Learned estimates of DFT results for known or invented materials (not calculations)

ML-r2SCAN+rVV10 run on K2Bi2HgSe5 (Pnma) finished: predicted bandgap energy = 1.36 eV
ML-r2SCAN+rVV10, quasi-harmonic to first order run on Ta2Fe4ZnSi (P4/mmm, #123) finished: r2SCAN-calculated average linear thermal expansivity at T = 300 K = 6.4 10⁻⁶/K
ML-r2SCAN on a learned potential's paths run on Ta4MnC3 (P63/mmc, #194), migration of the carbon interstitial, path: the easiest finished: migration energy barrier = 1.51 eV
ML-r2SCAN run on Ta5Nb30Cr2In3 (Pca21, #29) finished: G = 52 GPa
ML-r2SCAN run on B4C (Cm, #8), (B_C + C_B) defect complex, charge: 0 finished: total energy change on exchanging the positions of two nearby atoms = 0.15 eV
ML-r2SCAN+rVV10 run on Bi2SiSe4 in bilayer form (remark: this method failed a lab check) finished: separation work = 0.294 J/m^2
ML-r2SCAN run on Mn2Cu2HgPtO9 (P21/m, #11) finished: predicted bandgap energy = 0.33 eV
ML-r2SCAN run on Na2BaMg(PO4)2 (P-3m1, #164) finished: bulk modulus B_0 = 91 GPa
ML-r2SCAN run on Hf (P6/mmm, #191), isolated Ge solute atom finished: dissolution energy from the elemental solute = -0.61 eV
ML-DD-RSH-CAM run on LaBi3Se6 (P21/m, #11), point defect Sn_Bi (remark: further charges may be stable) finished: (+1/0) defect level above the top of the valence band = 0.57 eV
ML-r2SCAN run on ScTi7 (P-6m2) finished: bulk modulus B_0 = 103 GPa
ML-r2SCAN+rVV10 run on amorphous Sn18Ge8Te51Se23 (remark: a learned potential made the glass) finished: modulus of elasticity in tension = 21.1 GPa
ML-r2SCAN run on boron silicon lanthanum hafnium oxide glass (Si/(B+Si+La+Hf) = 0.43, La/(B+Si+La+Hf) = 0.05, Hf/(B+Si+La+Hf) = 0.02) (remark: a learned potential made the glass) finished: dielectric constant κ (static) = 4.53
ML-r2SCAN run on Pd3Rh(100) surface (Pmmn, #59) finished: surface energy per unit area = 1.70 J/m^2
ML-r2SCAN+rVV10 run on Na(110) on AlF3(01−12) (rhombohedral trifluoride structure) (remark: this method failed a lab check) finished: work of interfacial separation per unit area = 0.65 J/m^2
ML-r2SCAN run on SiO2 with a crystalline NbScN2 metal gate (remark: a learned potential made the glass) finished: unrelaxed W_ad = 1.10 J/m^2
ML-r2SCAN run on Ca2ZnCoTc5Sb2 (Cm, #8) finished: predicted bandgap energy = 0.00 eV
ML-r2SCAN+rVV10 with HSE06 band edges run on monolayer ZrSe2 on Mg(10-10) (remark: this method failed a lab check) finished: Schottky barrier height for electrons = 0.21 eV
ML-r2SCAN+rVV10 with HSE06 band edges run on monolayer MoS2 on TiN(110) (remark: this method failed a lab check) finished: Schottky barrier height for electrons = 0.33 eV
ML-r2SCAN run on Cd2Ge2AsP3 (C2, #5) (remark: without LO-TO splitting) finished: ω_max(Γ) = 370 cm^-1
ML-r2SCAN+rVV10 with HSE06 band edges run on Sn7Ge4Se9S13 (P2/c, #13), point defect V_Se, in the growth environment that most promotes this defect (remark: further charges may be stable) finished: defect formation enthalpy with the Fermi energy at midgap = 0.90 eV
ML-r2SCAN+rVV10 run on GeAsS in bilayer form (remark: this method failed a lab check) finished: separation work = 0.263 J/m^2
an ML model of a dielectric-dependent hybrid+SOC run on Ag0.5Na0.5TaO3/SrHf0.25Zr0.75O3, strained to BaZr0.25Ti0.75O3 (001) (remark: this method failed a lab check) finished: valence band offset of the first layer with respect to the second layer = 0.88 eV
ML-r2SCAN run on Ti2Pt9Sn (P4/mmm, #123) finished: formation enthalpy = -0.75 eV per atom